Estimated by a model fitted to DFT

Compound & Functional & Work of separation [J/m²] \\
\hline
lanthanum fluorosulfide (001)/barium stannate (110) interface & estimated r2SCAN+rVV10 & 1.1 \\
Hf$_{5}$Te$_{4}$(110)/tetragonal yttrium disilicide (001) interface & estimated r2SCAN+rVV10 & 1.1 \\